Estimates from a network trained on simulations for known or invented materials:

ML-r²SCAN with HSE06's shift run on zirconium scandium oxynitride glass (Zr₀.₈₇Sc₀.₁₃O₀.₈₃N₀.₇₃₆) (remark: a learned potential made the glass; this method failed a lab check) finished: predicted Eg (Tauc) = 3.04 eV
ML-r²SCAN with HSE06's shift run on amorphous Hf58Si23La19 oxide (remark: a learned potential made the glass; this method failed a lab check) finished: predicted Eg (Tauc) = 5.77 eV
ML-r²SCAN with HSE06's shift run on aluminum hafnium germanium oxynitride glass (Al₀.₅₁Hf₀.₃₃Ge₀.₁₆O₁.₀₂₃N₀.₄₈₁) (remark: a learned potential made the glass; this method failed a lab check) finished: predicted Eg (Tauc) = 4.09 eV
ML-r²SCAN with HSE06's shift run on As₀.₄₇Te₀.₂₉Zr₀.₂₄ glass (remark: a learned potential made the glass; this method failed a lab check) finished: predicted Eg (Tauc) = 1.21 eV